According to ML-r2SCAN+rVV10 with HSE06 band edges, CuGaSe2(110) covered by AlInAs2(112) [zincblende (110)], lattice match 2 has an Ec(AlInAs2) - Ec(CuGaSe2) of 0.18 eV.
According to ML-HSE06+D3, NaGaTe2 [I-42d] has a magnetic moment per atom of 0.000 μB per atom.